Estimated by a model fitted to DFT

Calculations on the Niᵢ-Zn_Al associate in α-aluminum(III) oxide with ML-HSE (remark: shallow levels aren't counted) yield a (2+/3+) thermodynamic transition level above the valence band edge of 0.18 eV.

With surrogate HSE, we obtain for the V_C-Bi_C associate in 4H-carborundum (space group P6₃mc) an E_b (positive means attraction) for (Bi_C-V_C)²⁻ formed from Bi_C⁻ + V_C⁻ of 2.81 eV.

With ML-estimated HSE, we obtain for the Cuᵢ-O_N associate in gallium mononitride (GaN) an E_b (positive means attraction) for (O_N-Cuᵢ)²⁺ formed from O_N⁺ + Cuᵢ⁺ of -0.47 eV.

Calculations on the P_Hf-P_Hf associate in m-hafnium(IV) oxide with ML-estimated HSE yield an E_b (positive means attraction) for (P_Hf-P_Hf)²⁻ formed from P_Hf⁻ + P_Hf⁻ of 0.8 eV.